ML-r²SCAN predicts that Bi1 N9 (space group R-3, #148) (remark: without LO-TO splitting) has a highest Γ-point phonon frequency of 2176 1/cm.

ML-r²SCAN predicts that the Y2In/CdSe (0001) metal-semiconductor junction has an interface energy of -2.16 J/m2.

ML-r²SCAN gives Ba1 O11 P4(010) surface (space group P2_1/c, #14) a VBM depth below vacuum of 8.40 eV.

ML-r2SCAN on a learned potential's paths predicts that Ca migration by the interstitial mechanism in Ca5NpGa2SnN8 (space group C2/c) (charge: 2, path: the easiest) has an activation energy for migration of 0.74 eV.

ML-r²SCAN predicts that the (01-12) surface of Y6WO12 (space group R-3) has a VBM depth below vacuum of 5.16 eV.

ML-r²SCAN predicts that Cu1 Ir1 Pt1 (space group I4mm, #107) has an ω_p of 5.79 eV.

ML-r²SCAN predicts that C5 Hf1 Ti4 (space group I4/mmm, #139) has an electron-phonon resistivity at 300 K of 14.3 μΩ-cm.

ML-r²SCAN gives Cd1 O4 Sn1 Zn1 (space group Imma, #74) (remark: without LO-TO splitting) a highest Γ-point phonon frequency of 634 1/cm.

ML-r2SCAN+rVV10 gives Br4 H18 S12 (space group Cc, #9) an electron effective mass of 5.4 mₑ.

ML-r2SCAN+rVV10 gives amorphous N-H-Si (33 at.% H and 29 at.% Si, balance N, 2.081 g/cm3) (remark: a learned potential made the glass) a formation energy relative to the pure elements of -0.74 eV per atom.

an ML model of a learned potential predicts that amorphous Sb0.07P0.41Se0.52 has a mass density (ρ) of 3.94 g/cm3.

ML-r²SCAN predicts that amorphous SiO2/HfO2 with an oxide layer of 75% Zr and 25% Al (remark: a learned potential made the glass; this method failed a lab check; the HfO2 is largely crystalline) has a threshold voltage shift of -0.028 V.

ML-r²SCAN predicts that the (100) surface of Ti3VN2 (space group P-4) has a surface energy of 2.48 J/m2.

ML-HSE predicts that Fe7 Nb1 O48 W12 (space group P1, #1) has a predicted band gap of 0.64 eV.

ML-r2SCAN+rVV10 with HSE06 band edges predicts that F-43m ZnTe(110) on F-43m Li2AgSb(110) has a valence band offset ΔE_v (positive if lower in Li2AgSb) of -1.53 eV.

ML-r2SCAN with HSE06 band edges gives V vacancy in La2V7Sb14PO44 (space group P-1) (remark: further charges may be stable) a transition level ε(+1/0) measured from the VBM of 0.55 eV.

ML-r2SCAN+rVV10 gives Ca3WO6 (001) [P2_1/c]/Te (10-10) [P3_121] (remark: this method failed a lab check) a W_sep of 0.53 J/m2.

ML-HSE06 on a learned potential's paths gives calcium vacancy diffusion in Ca1 O9 Si4 (space group P-6c2, #188) (ion charge: 2, path: the easiest) an activation energy for migration of 2.00 eV.

ML-r²SCAN predicts that Ce1 Cr3 Mn4 Si13 (space group Immm, #71) (remark: without LO-TO splitting) has a highest Γ-point phonon frequency of 510 1/cm.

ML-r²SCAN predicts that Ba4 Cu3 O9 Y1(211) surface (space group Pm-3n, #223) has a surface energy of 1.00 J/m2.

ML-r²SCAN gives a dilute Bi solute in Zn (space group P6/mmm) an E_sol relative to the pure solute element of 1.26 eV.

ML-r²SCAN gives Ca3Zn3Ir2Pd3Rh6 (space group Cm) an ω_p of 3.06 eV.

ML-r²SCAN predicts that Ni with Cr in solid solution (500 K) has a ΔG_seg at grain boundaries of -0.19 eV.

ML-r2SCAN+rVV10 with HSE06 band edges predicts that HfS2 (0001) [P-3m1] on CuAlTe2 (110) [I-42d] has a valence band offset ΔE_v (positive if lower in CuAlTe2) of -1.26 eV.